| Compound | Symmetry | Case | Method | Remark | Result |
|---|---|---|---|---|---|
| CuNbO4 | C2/m | - | ML-DFT-r2SCAN | - | estimated band gap 0.53 eV |
| hexagonal ScB2(10-11)/cubic HfO2(110) contact | - | - | ML-r²SCAN+rVV10 with HSE06 band edges | this method failed a lab check | electron barrier 1.29 eV |
| KCaYSi2O7 | P2_1/c | - | ML-DFT-r2SCAN | - | formation energy -3.26 eV/atom |
| RbLa6Ta3O17 | I4_1/a | (101)-oriented surface | ML-r²SCAN+rVV10 | - | surface energy 1.16 J/m2 |
| Cd10Sb4O3 | I4/mmm | (101)-oriented surface | ML-DFT-r2SCAN | - | surface energy 0.37 J/m2 |
| Fe(110)/monolayer GaTe junction | - | - | ML-r²SCAN+rVV10 | - | unrelaxed work of separation 1.20 J/m² |
| amorphous Al0.43Ti0.27Nb0.22Ta0.08O1.94 | - | - | ML-r²SCAN+rVV10 | a learned potential made the glass | Young's modulus 119 GPa |
| Bi2MnRuO8 | Cmmm | - | ML-DFT-HSE06 | - | estimated band gap 0.00 eV |